Estimates, from a fitted model

For each compound: ML-estimated volume per atom V₀ [Å³]; ML-estimated bulk modulus [gigapascals]; ML-estimated Debye temperature [kelvins]
Al3AsS3 = 20.9 54 380
I2CuBi = 33.5 22.0 120
BaSn(GeS3)3 = 25.1 31.7 242
Li3EuP2O8 = 10.87 86 497
C8Se0.3S0.7OF8 = 13.03 9.3 204
YErS3 = 22.6 78 295
Cd2CaSeO6 = 13.38 100 357
TlTmO2 = 16.47 92 251